Surrogate-model predictions

surrogate r²SCAN+rVV10 gives a film of VIr3(100) on HfMo2(100) a work per unit area to separate the interface into two free surfaces of 6.03 J/m².

surrogate r²SCAN+rVV10 gives a film of terbium(0001) on titanium silicon carbide (10-12) a work per unit area to separate the interface into two free surfaces of 3.34 J/m².

surrogate r²SCAN+rVV10 predicts that a film of copper(110) on ZrIr3(100) has a work per unit area to separate the interface into two free surfaces of 4.05 J/m².

surrogate r²SCAN+rVV10 predicts that CoAl(110) on Ti-ended Ti2SC(0001) (211 MAX structure) (remark: this method has passed no lab check, and failed one on pairs that react) has a reversible work per unit area to separate the interface into two free surfaces of 4.56 J/m².

surrogate r²SCAN+rVV10 gives a film of hexagonal cobalt(0001) on IrGe(001) a work per unit area to separate the interface into two free surfaces of 3.23 J/m².

surrogate r²SCAN+rVV10 gives a film of zinc tin arsenide (100) on praseodymium oxychloride (001) a work per unit area to separate the interface into two free surfaces of 0.46 J/m².

surrogate r²SCAN+rVV10 gives a film of Mo3Ge(100) on Rb2Se3(010) (remark: this method failed a lab check: work of separation) a work per unit area to separate the interface into two free surfaces of 1.73 J/m².

surrogate r²SCAN+rVV10 predicts that a film of chromium dioxide (101) on LaMg3(111) has a work per unit area to separate the interface into two free surfaces of 4.01 J/m².

surrogate r²SCAN+rVV10 predicts that a film of niobium digermanide (10-10) on diiridium phosphide (110) has a work per unit area to separate the interface into two free surfaces of 3.36 J/m².

surrogate r²SCAN+rVV10 gives a film of zirconium(0001) on potassium phosphide (0001) (remark: this method failed a lab check: work of separation) a work per unit area to separate the interface into two free surfaces of 0.79 J/m².

surrogate r²SCAN+rVV10 gives a film of LiTl(100) on sodium iodide (100) (remark: this method failed a lab check: work of separation) a work per unit area to separate the interface into two free surfaces of 0.35 J/m².

surrogate r²SCAN+rVV10 predicts that a film of chromium tetraboride (100) on tungsten disilicide (101) has a work per unit area to separate the interface into two free surfaces of 4.05 J/m².

surrogate r²SCAN+rVV10 gives a film of TiIr3(111) on HfW2(111) a work per unit area to separate the interface into two free surfaces of 6 J/m².

surrogate r²SCAN+rVV10 gives Fm-3m HfO2(111) on Cmce LaOS(110) a work per unit area to separate the interface into two free surfaces of 0.77 J/m².

surrogate r²SCAN+rVV10 gives a film of Ba3SnO(100) on germanium(100) (remark: this method failed a lab check: work of separation) a work per unit area to separate the interface into two free surfaces of 1.66 J/m².

surrogate r²SCAN+rVV10 gives a film of LaRh(010) on platinum manganese (001) a work per unit area to separate the interface into two free surfaces of 3.03 J/m².

surrogate r²SCAN+rVV10 gives a film of trigonal silica(10-11) on barium selenide (100) a work per unit area to separate the interface into two free surfaces of 1.45 J/m².

surrogate r²SCAN+rVV10 gives Pm-3n Nb3Sn(100) on Fd-3m Si(110) (remark: this method failed a lab check: work of separation) a work per unit area to separate the interface into two free surfaces of 3.26 J/m².

surrogate r²SCAN+rVV10 gives Fm-3m PbSe(111) on P-3m1 BaMg2P2(0001) a work per unit area to separate the interface into two free surfaces of 0.84 J/m².

surrogate r²SCAN+rVV10 predicts that a film of indium phosphide (110) on copper tantalum selenide (110) has a work per unit area to separate the interface into two free surfaces of 0.82 J/m².

surrogate r²SCAN+rVV10 predicts that a film of copper diselenide (010) on BiGaO3(001) (remark: this method failed a lab check: work of separation) has a work per unit area to separate the interface into two free surfaces of 0.53 J/m².

surrogate r²SCAN+rVV10 gives a film of magnesium telluride (10-10) on BaMg2As2(0001) a work per unit area to separate the interface into two free surfaces of 0.87 J/m².

surrogate r²SCAN+rVV10 predicts that a film of Ba2Bi2O5(100) on tin disulfide (0001) has a work per unit area to separate the interface into two free surfaces of 0.27 J/m².

surrogate r²SCAN+rVV10 predicts that a film of mercuric fluoride (111) on silver selenate (001) has a work per unit area to separate the interface into two free surfaces of 0.71 J/m².